Sr₂Pd (Pnma) was studied in ML-r²SCAN, where its formation energy from the elements equals -0.42 eV atom⁻¹.
Hf2TaMn4ReW (F-43m) was studied in ML-r²SCAN, where its plasma frequency ω_p equals 2.28 eV.
AuPb₃/Ga₂AsP(110) was studied in ML-r2SCAN with HSE06 band edges (remark: this method failed a lab check), where its barrier height Φ_Bn equals 1.26 eV.
the junction between β-Al₀.₇₅Ga₁.₂₅O₃ and β-Al₁.₅In₀.₂₅Ga₀.₂₅O₃, coherently strained to (010)-oriented β-Al₀.₅In₀.₅GaO₃ was studied in an ML model of a dielectric-dependent hybrid+SOC (remark: this method failed a lab check), where its conduction band offset (β-Al₁.₅In₀.₂₅Ga₀.₂₅O₃ relative to β-Al₀.₇₅Ga₁.₂₅O₃) equals 0.23 eV.
Within ML-r2SCAN+rVV10, Cu₁₅Si₄(100) on a CoF₂(110) substrate (remark: this method failed a lab check) is found to have an interface separation energy of 0.94 J m⁻².
Within ML-r²SCAN, Sc₃V₂Zn₉Ni₃Pd₂ (Cmmm) is found to have a predicted VBM–CBM gap of 0.00 eV.
The (112) surface of Zr6GaC4 (Cmcm) was studied in ML-r²SCAN, where its WF equals 3.47 eV.
Within ML-HSE06, the (001) face of SbAsSe₃ (Pnma) (from the bulk band edges) is found to have a valence band maximum below the vacuum level of 5.33 eV.
Cs₂KAlH₆ (R-3m) was studied in ML-r²SCAN, where its CBM effective mass equals 0.47 m₀.
The (331) face of PdGeSn (F-43m) was studied in ML-PBEsol, where its surface energy equals 0.74 J m⁻².
In(101) on Ti2N(101) (anti-rutile structure) was studied in ML-r2SCAN+rVV10 (remark: this method failed a lab check), where its work of interfacial separation per unit area equals 2.33 J m⁻².
Sn(110) on a LaPt₂(110) substrate was studied in ML-r2SCAN+rVV10 (remark: this method failed a lab check), where its interface separation energy equals 2.48 J m⁻².